Machine-learning estimates, not calculations

Task: estimate the surrogate r2SCAN result for K migration by the interstitial mechanism in SnO [P4/nmm] (tetragonal, charge +1).
Answer: hopping barrier for long-range diffusion 0.58 eV

Task: estimate the ML-predicted HSE06 result for palladium migration by the interstitial mechanism in HfO2 [Pca21] (polar orthorhombic, charge +3).
Answer: activation energy for migration 2.71 eV